Estimated by a model fitted to DFT

At the ML-estimated HSE06 level, a complex of a cobalt atom at an interstitial site and an extra, interstitial fluorine atom in monoclinic HfO2 shows a binding energy (positive if they attract) (Co_i(0) + F_i(-1) → Co_i–F_i(-1)) of 0.32 eV.
At the surrogate HSE06 level, Cl_C with a neighbouring V_C [-1] in C (Fd-3m) (diamond-cubic) shows a migration barrier of 7.12 eV.
At the ML-HSE06 level, substitutional titanium on the aluminum sublattice beside boron substituting for aluminum in θ-Al2O3 (C2/m) shows an energy gain upon B_Al(+1) + Ti_Al(+1) → B_Al–Ti_Al(+2) of -0.32 eV.
At the ML-r2SCAN level, Te-site S with an adjacent Te vacancy carrying total charge 0 in ZnTe (F-43m) (zinc-blende) shows a migration barrier of 1.93 eV.
At the ML-HSE06 level, Be occupying one Ge site directly beside one Hf atom in place of a host Ge atom in α-quartz GeO2 (P3121) shows a stabilization energy of the pair in Be_Ge(+1) + Hf_Ge(0) → Be_Ge–Hf_Ge(+1) of 1.05 eV.
According to ML-HSE06, Pt on Si's site next to interstitial Mn in c-Si has a binding energy for all-neutral constituents of 1.57 eV.
At the ML-HSE06 level, N substituting for Te and C substituting for Cd on neighbouring sites in zinc-blende CdTe (remark: shallow levels aren't counted) shows an energy of the +1/-1 transition below the conduction band bottom of 0.39 eV.
At the ML-estimated HSE level, a complex of a B vacancy and a vanadium interstitial defect in h-BN (P6_3/mmc) (remark: shallow levels aren't counted) shows an ε(−1/−2) − E_v of 5.07 eV.
According to surrogate HSE06, substitutional Cu on the Ga sublattice paired with a Li_i interstitial in wurtzite GaN has a binding energy (positive if they attract) (Fermi level at mid-gap) of 1.43 eV.
According to surrogate HSE06, a complex of the N_i defect and the Ti-on-Si substitution at nearest-neighbour separation in beta-Si3N4 (P63/m) (remark: shallow levels aren't counted) has a E(+2/+1) − E_VBM of 0.38 eV.
At the surrogate HSE06 level, Ti on the Be sublattice directly beside the C_O substitutional defect in bromellite (BeO) (remark: shallow levels aren't counted) shows a transition level for +4/+2 relative to the VBM of 1.21 eV.
At the surrogate HSE06 level, substitutional Te on the Ge site in the first coordination shell of substitutional C on the Ge site in germanium (remark: shallow levels aren't counted) shows a transition level above valence band (+1/0) of 0.5 eV.